Estimates, from a fitted model

ML-estimated band gap [electron volts]
Cu₀.₈₉Ge₂.₆P₁.₈₇₅As₀.₆₂₅ = 0.96
CuTmBiS₂.₁Se₀.₉ = 1.01
Co₄P₂Cl₃ = 1.20
GeSe₀.₇₂Te₀.₁₈ = 0.81
MgZn₂HgS₄ = 2.74
LuH₆Br₃O₃ = 5.69
Na₁.₉₂Tl₀.₀₈ZnSe₂ = 2.65
Na₂InPrTe₄ = 1.55